## CaBiS2Cl [#11], Cl vacancy (V_Cl)
ML-HSE06 results
remark: further charges may be stable
charge-state transition level (1+/0) referenced to the VBM: 2.2 eV

## LiZnSn2Se2N2 [#12], N vacancy (V_N)
ML-HSE06 results
remark: further charges may be stable
charge-state transition level (1+/0) referenced to the VBM: 0.7 eV

## YBS3O12 [#15], F at the O position (F_O)
ML-r²SCAN with HSE06 band edges results
remark: further charges may be stable
charge-state transition level (1+/0) referenced to the VBM: 3.3 eV

## BaBi6V4O20 [#2], Bi antisite on the Ba site (Bi_Ba)
ML-r²SCAN with HSE06 band edges results
remark: further charges may be stable
charge-state transition level (1+/0) referenced to the VBM: 2.9 eV

## SrCa4Te5 [#139], Ca vacancy (V_Ca)
ML-r²SCAN+rVV10 with HSE06 band edges results
remark: further charges may be stable
charge-state transition level (1+/0) referenced to the VBM: 0.0 eV

## scandium borate [#167], Bi at the B position (Bi_B)
ML-HSE06 results
remark: further charges may be stable
charge-state transition level (1+/0) referenced to the VBM: 2.4 eV

## LaTaBe2N4 [#6], Be self-interstitial (Be_i)
ML-r²SCAN with HSE06 band edges results
remark: further charges may be stable
charge-state transition level (1+/0) referenced to the VBM: 2.3 eV

## CaMnHf2Se6 [P312], Hf vacancy
ML-r²SCAN with HSE06 band edges results
remark: further charges may be stable
charge-state transition level (1+/0) referenced to the VBM: 0.2 eV

## Y2(CO3)3 [I213], Cl on O's site
ML-r²SCAN with HSE06 band edges results
remark: further charges may be stable
charge-state transition level (1+/0) referenced to the VBM: 4.3 eV

## arsenic trisulfide [#2], C at the As position (C_As)
ML-DD-RSH-CAM results
remark: further charges may be stable
charge-state transition level (1+/0) referenced to the VBM: 0.8 eV

## yttrium oxide [#62], N at the O position (N_O)
ML-r²SCAN with HSE06 band edges results
remark: further charges may be stable
charge-state transition level (1+/0) referenced to the VBM: 1.8 eV

## CuAuGa2S4 [#82], Co at the Au position (Co_Au)
ML-HSE06 results
remark: further charges may be stable
charge-state transition level (1+/0) referenced to the VBM: 0.8 eV

## germanium telluride [#160], Sb at the Ge position (Sb_Ge)
ML-r²SCAN+rVV10 with HSE06 band edges results
remark: further charges may be stable
charge-state transition level (1+/0) referenced to the VBM: 0.6 eV

## Al27As26N [P1], interstitial H
ML-HSE06 results
remark: further charges may be stable
charge-state transition level (1+/0) referenced to the VBM: 1.1 eV

## Ca2LaNbO6 [#7], Zr at the La position (Zr_La)
ML-DD-RSH-CAM results
remark: further charges may be stable
charge-state transition level (1+/0) referenced to the VBM: 5.1 eV

## γ-orthorhombic boron, interstitial H atom (H_i)
ML-r²SCAN with HSE06 band edges results
remark: further charges may be stable
charge-state transition level (1+/0) referenced to the VBM: 2.2 eV

## AgGaSiS4 [#82], Sn at the Ga position (Sn_Ga)
ML-DD-RSH-CAM results
remark: further charges may be stable
charge-state transition level (1+/0) referenced to the VBM: 2.6 eV

## BiCuW2O8 [P-1], In on Cu's site
ML-r²SCAN with HSE06 band edges results
remark: further charges may be stable
charge-state transition level (1+/0) referenced to the VBM: 1.6 eV

## Mg2InSbN4 [Pmn21], W on Sb's site
ML-HSE06 results
remark: further charges may be stable
charge-state transition level (1+/0) referenced to the VBM: 2.3 eV

## BaSrIn2Se5 [#9], Al at the Ba position (Al_Ba)
ML-HSE06 results
remark: further charges may be stable
charge-state transition level (1+/0) referenced to the VBM: 1.5 eV

## MnF2 [P42/mnm], F vacancy
ML-HSE06 results
remark: further charges may be stable
charge-state transition level (1+/0) referenced to the VBM: 3.2 eV

## Sc2Si2O7 [C2/m], Cl on O's site
ML-r²SCAN with HSE06 band edges results
remark: further charges may be stable
charge-state transition level (1+/0) referenced to the VBM: 5.4 eV

## melilite-type Ba2ZnGe2O7, Hf at the Ge position (Hf_Ge)
ML-HSE06 results
remark: further charges may be stable
charge-state transition level (1+/0) referenced to the VBM: 0.8 eV

## In3GaN4 [I-4m2], Si on Ga's site
ML-HSE06 results
remark: further charges may be stable
charge-state transition level (1+/0) referenced to the VBM: 0.9 eV

## strontium selenide [#225], F at the Se position (F_Se)
ML-HSE06 results
remark: further charges may be stable
charge-state transition level (1+/0) referenced to the VBM: 3.0 eV

## MgGa2HfN4 [#121], Al at the Mg position (Al_Mg)
ML-HSE06 results
remark: further charges may be stable
charge-state transition level (1+/0) referenced to the VBM: 3.5 eV

## gallium oxide [#12], B at the O position (B_O)
ML-r²SCAN with HSE06 band edges results
remark: further charges may be stable
charge-state transition level (1+/0) referenced to the VBM: 2.9 eV

## RbZrF5 [#64], F self-interstitial (F_i)
ML-r²SCAN with HSE06 band edges results
remark: further charges may be stable
charge-state transition level (1+/0) referenced to the VBM: 1.3 eV

## KLaO3·H2O [#62], Ba at the K position (Ba_K)
ML-r²SCAN+rVV10 with HSE06 band edges results
remark: further charges may be stable
charge-state transition level (1+/0) referenced to the VBM: 4.7 eV

## Ca2ZrO4 [#74], O vacancy (V_O)
ML-DD-RSH-CAM results
remark: further charges may be stable
charge-state transition level (1+/0) referenced to the VBM: 5.4 eV

## calcium stannate [#161], interstitial H atom (H_i)
ML-DD-RSH-CAM results
remark: further charges may be stable
charge-state transition level (1+/0) referenced to the VBM: 5.3 eV

## ZnV2O6 [C2/m], Ge on O's site
ML-r²SCAN with HSE06 band edges results
remark: further charges may be stable
charge-state transition level (1+/0) referenced to the VBM: 2.8 eV